Estimates from a network trained on simulations for possibly hypothetical materials:

According to ML-DFT (r2SCAN), PaRhSn [#216] has an E_f of -0.8 eV per atom.